Estimates, from a fitted model

For each compound: ML-estimated volume per atom [Å³]; ML-estimated Debye temperature [K]; ML-estimated bulk modulus B [GPa]; ML-estimated formation enthalpy [eV/atom]; ML-estimated Young modulus [GPa]
K₁.₂₅Bi₆.₆₇Sb₀.₅₈Pb₃.₅Se₁₅ = 29, 166, 40, -0.44, 47
Na2Be3Zn2F12 = 11.6, 394, 45, -3.2, 62
P₂TeH₈Cl₆ = 18.1, 170, 9, -0.42, 10
P₂N₅F₁₁ = 15.2, 186, 9, -1.8, 12
Rb3Nb2AgS12 = 26, 193, 19, -0.9, 25
rubidium strontium oxide Rb₂SrO₂ = 22, 242, 40, -1.9, 48
K3Ho(PO4)2 = 14.6, 400, 55, -2.9, 75
aluminum cobalt oxide AlCoO₃ = 8.6, 740, 240, -2.4, 360